Approximate values: calculated results with some random noise added.

For silicon substituted for gallium at the interface of InAs grown on GaSb(001) (1.33×10¹⁴ cm⁻²), the E(solute at interface) − E(solute in bulk GaSb) at the approximate r²SCAN level of theory is about -0.06 eV.
For the E(solute at interface) − E(solute in bulk Si0.25Ge0.75) for P in place of Ge or Si at the interface of Ge on Si0.25Ge0.75(001) (1.59×10¹⁴ per cm²) (remark: the alloy is an ordered stand-in), the approximate r²SCAN value is 0.01 eV.
Result for interstitial Br at the Ge/Si(111) interface (1.95×10¹⁴ cm⁻²) (remark: another sort of site lies lower), approximate r²SCAN level, energy of segregation from the germanium interior to the interface: 0.03 eV.
Evaluating the E(solute at interface) − E(solute in bulk In0.25Ga0.75As) for bismuth substituted for arsenic at the interface of In0.25Ga0.75As grown on GaAs(001) (1.56×10¹⁴ cm⁻²) with approximate r²SCAN gives about 0.03 eV.
Using approximate r²SCAN, we find that the energy of segregation from the germanium interior to the interface for Br as an interstitial at the interface of Si0.5Ge0.5 on Ge(001) (1.55×10¹⁴ per cm²) (remark: the alloy is an ordered stand-in) is about -0.08 eV.
Entry for interfacial C occupying As or P lattice sites in the In0.5Ga0.5As/InP(001) heterostructure (1.43×10¹⁴ cm⁻²): approximate HSE E(solute at interface) − E(solute in bulk InP) = -0.32 eV.
